Values estimated by a neural network for known or invented materials (not simulated directly).

We ran ML-DFT (r2SCAN) on a SrBi2O4(120) slab in I4_1, No. 80 (from the bulk band edges) and found that its IP is 4.92 eV.
When Hf2Si on InAs(100) is calculated with ML-DFT (r2SCAN), the areal energy density of the interface is 0.38 J/m^2.
We ran ML-r2SCAN+rVV10 on CrGaP2O6 in P-31c, No. 163 and found that its effective mass of electrons is 6.9 m0.
When C14H16FeO2Sc2Se4 in P-1, No. 2 is calculated with ML-r2SCAN+rVV10, the effective mass of electrons is 11.0 m0.
We ran ML-DFT (r2SCAN) on a LaV3N4(201) slab in Cmmm, No. 65 and found that its hydrogen adsorption energy calculated with the r²SCAN functional is -0.47 eV.
When spinel TiGe2N4 is calculated with ML-DFT (r2SCAN), the shear modulus G is 127 GPa.
When amorphous Ti83La17 oxide is calculated with ML-r2SCAN+rVV10 (remark: a learned potential made the glass), the dens. is 4.46 g cm⁻³.
When Ba15Sc7Mn7AuS41 in P1 is calculated with ML-hybrid DFT (HSE06), the electronic part of the relative permittivity (εel) is 7.23.
When P21/m HfS3(001) on F-43m AlSb(110) is calculated with ML-r2SCAN+rVV10 with HSE06 band edges, the valence band lineup (HfS3 measured from AlSb) is -1.26 eV.
When As2O5 in Cc is calculated with ML-DFT (r2SCAN), the electronic part of the relative permittivity (εel) is 3.38.
We ran ML-DFT (r2SCAN) on a ScRh4Sn6(101) slab in I-42m, No. 121 and found that its work function Φ is 4.33 eV.
We ran ML-r2SCAN+rVV10 on Ba2Sr2P2H3 in Pc, No. 7 and found that its estimated band-gap energy is 1.15 eV.
We ran ML-r2SCAN+rVV10 on SrS(100) [Fm-3m] on an AlInN2(010) [Pmc2_1] [wurtzite (10-10)] substrate (remark: this method failed a lab check) and found that its interfacial work of separation is 0.85 J/m^2.
We ran ML-r2SCAN+rVV10 on Pt2Si(112) [I4/mmm] on a La2O3(01-11) [P-3m1] substrate (remark: this method failed a lab check) and found that its interfacial work of separation is 1.34 J/m^2.
We ran ML-hybrid DFT (HSE06) on RbK3As2O5 in Cm and found that its static εr is 7.3.
When the O self-interstitial (O_i) in CuInO2 in P6_3/mmc, No. 194 (under the most favorable growth conditions for the defect) is calculated with ML-r2SCAN with HSE06 band edges (remark: further charges may be stable), the formation energy (EF = Eg/2) is 1.00 eV.
When a MnMoO4(10-2) slab in P2/c, No. 13 (from the bulk band edges) is calculated with ML-r2SCAN+U, the IP is 6.44 eV.
When RhPd7 in Fm-3m, No. 225 is calculated with ML-DFT (r2SCAN), the estimated band-gap energy is 0.00 eV.
When SiO2/HfO2 (amorphous, oxide dipole layer with Lu/Be = 75/25) is calculated with ML-DFT (r2SCAN) (remark: a learned potential made the glass; this method failed a lab check; the HfO2 is largely crystalline), the ΔVT is -0.202 V.
When amorphous B0.85Li0.15OxNy (N/(N+O) = 0.69) is calculated with ML-r2SCAN with HSE06's shift (remark: a learned potential made the glass; this method failed a lab check), the estimated Tauc-plot optical bandgap is 4.81 eV.
When Cr on 4H-SiC(000-1) is calculated with ML-r2SCAN with HSE06 band edges (remark: this method failed a lab check), the electron Schottky barrier is 1.21 eV.
We ran ML-r2SCAN with HSE06 band edges on S on the Zn site (S_Zn) in Zn2PoS in Cm, No. 8 (remark: further charges may be stable) and found that its (0/+) defect level above the top of the valence band is 0.09 eV.
When the (110) surface of VMnIrZn in F-43m is calculated with ML-RPBE, the CH3 adsorption energy (RPBE) is 0.46 eV.
When SiO2/HfO2 (amorphous, oxide dipole layer with Ag/Pr = 75/25) is calculated with ML-DFT (r2SCAN) (remark: a learned potential made the glass; this method failed a lab check; the HfO2 is largely crystalline), the ΔVT is -0.892 V.
We ran ML-DFT (r2SCAN) on NaCuI2 in P3m1, No. 156 and found that its compression modulus is 23.7 GPa.
We ran ML-DFT (PBEsol) on a Pb3Se4(11-20) slab in P6_3/m, No. 176 and found that its specific surface energy is 0.23 J/m^2.
When the In0.0625Al0.5Ga0.4375As–In0.3125Al0.1875Ga0.5As heterointerface, pseudomorphic on GaAs(001) is calculated with ML-HSE06 + spin-orbit coupling (remark: this method failed a lab check), the valence band lineup (In0.0625Al0.5Ga0.4375As measured from In0.3125Al0.1875Ga0.5As) is -0.27 eV.
We ran ML-DFT (r2SCAN) on paired Ge-on-Pt and Pt-on-Ge antisites in Pt21Ge2Al6 in Fm-3m, No. 225 (charge: 0) and found that its formation energy of a close antisite pair is 1.01 eV.
When P63/mmc Tc(0001) on Pc Ag2ZnSiS4(010) is calculated with ML-r2SCAN+rVV10 (remark: this method failed a lab check), the interfacial work of separation is 1.78 J/m^2.
We ran ML-DFT (r2SCAN) on amorphous Si0.61Y0.26Al0.13O1.805 (remark: a learned potential made the glass) and found that its estimated band gap Eg including band-tail states is 4.71 eV.
We ran ML-r2SCAN+rVV10 on W(110) on a Sc-terminated ScB2(11−21) substrate (remark: this method failed a lab check) and found that its interfacial work of separation is 3.15 J/m^2.
When a Sc4TaN5(31-2) slab in C2/m, No. 12 is calculated with ML-DFT (r2SCAN), the work function Φ is 2.11 eV.